Neural-network predictions for known or invented materials (not first-principles results).

- orthorhombic BaLi₂SnS₄ [I222]: ML-r2SCAN+rVV10 and r2SCAN highest electromechanical coupling constant K² (thickness mode) 0.4 %
- CaPd2Zn2 [I4/mmm]: ML-r²SCAN absorption cross section per unit volume of a small sphere in water from 700 to 1350 nm 3.9 μm²/μm³
- amorphous Zn54Ga33Ge13 oxide: ML-r2SCAN+rVV10 (remark: a learned potential made the glass) mean bond distance 1.93 angstrom
- tetragonal Tm₂NiO₄ [I4/mmm]: ML-r²SCAN longitudinal speed of sound 5.6 km s⁻¹
- monoclinic Sc₃PTe₂ [C2/m]: ML-r²SCAN E 117 GPa
- tetragonal LiTl₄F₅ [I4/m]: ML-r2SCAN+rVV10 hole eff. mass (ab plane) 1.4 m₀
- orthorhombic Zn₃Cd₈Hg₂₁S₃₂ [Fddd]: ML-r2SCAN+rVV10 AU 0.9
- amorphous Al82Hf18 oxynitride with 51% N: ML-r2SCAN with HSE06's shift (remark: a learned potential made the glass; this method failed a lab check) index of refraction (n) for 633 nm light 2.02
- Ga(010) on SrMoO3(110) (cubic perovskite structure): ML-r2SCAN+rVV10 (remark: this method failed a lab check) θc 84 degrees
- orthorhombic KZnPS₄ [Pna2₁]: ML-r2SCAN shifted to the HSE06 gap optical absorption coefficient for vertical transitions at a wavelength of 589 nm 0 per μm
- orthorhombic GaCoSn [Pmm2]: ML-r²SCAN electronic DOS g(EF) 0.45 per eV per atom
- Rb3LaF6 [C2/m]: ML-r2SCAN shifted to the HSE06 gap refractive index extrapolated to infinite wavelength 1.42
- Sc3Cd4Ag17F34 [I-4]: ML-r²SCAN stiffness matrix element C13 64 GPa
- monoclinic C₄H₁₂AgCsN₂O₈S₄ [C2/c]: ML-r2SCAN + SOC CB spin splitting 0 meV
- monoclinic RbKTl₂I₄ [P2/m], at 300 K: ML-r2SCAN+rVV10 50% quantile of the κL-weighted phonon frequency distribution 21 cm^-1
- monoclinic Sr₃BaSn₄O₁₂ [C2]: ML-r²SCAN cv at 298 K 0.38 J/g·K
- CaNi4Ga2 [I4/mcm], neutral Ni vacancy, Ni-rich: ML-r²SCAN change in net magnetic moment 0.0 Bohr magnetons
- rhombohedral CuBiO₃ [R-3]: ML-HSE predicted min. direct gap (incl. SOC) 1.2 eV
- tetragonal Ti₂CoIr₂AuAl₂ [P-4m2]: ML-r²SCAN max. plasma freq. 3.8 eV
- orthorhombic AlSi₂P₃Rh₄ [Cmm2]: ML-r²SCAN stiffness matrix element C33 314 GPa
- rhombohedral K₃MgIn₃Cl₈ [R-3m]: ML-r2SCAN+rVV10 predicted min. direct gap (incl. SOC) 3.2 eV
- hexagonal Sr₂FeNiPdPt [P-6m2]: ML-r²SCAN Debye velocity 2.2 km s⁻¹
- tetragonal Ca₂VO₄ [I4/mmm]: ML-PBEsol+U birefringence 0.07
- rhombohedral Y₅S₄ [R-3m]: ML-r²SCAN absorption cross section per unit volume of a small sphere in water from 700 to 1350 nm 5.1 μm²/μm³
- orthorhombic calcium sulfite (CaSO₃) [Pnma]: ML-r²SCAN Debye temperature from the mean lattice vibrational frequency 786 K
- Sr2Pd4MgSi3 [P-4m2]: ML-r²SCAN hyperbolic spectral bandwidth Δ(ħω) 0.00 eV
- orthorhombic Mg₁₃Ga₆Cu₅ [Pbca]: ML-r²SCAN Poisson's ratio σ 0.26
- orthorhombic HfZrNi [Imma]: ML-r²SCAN imaginary part of the interband dielectric function at 1 eV 51
- Sb(0001) on Pd2Si(0001) (Fe2P structure): ML-r2SCAN+rVV10 interlayer distance at the interface 2.1 angstrom
- triclinic Sr₃Na₃Ru₄O₁₄ [P1]: ML-r²SCAN E 157 GPa
- rhombohedral Ba₂MgCu₂ [R-3m]: ML-r2SCAN+rVV10 transport spin polarization -3 %
- tetragonal In₅Mg₂S [I4/mcm]: ML-r²SCAN cohesive energy per atom with spin-orbit coupling (SOC) 2.5 eV atom⁻¹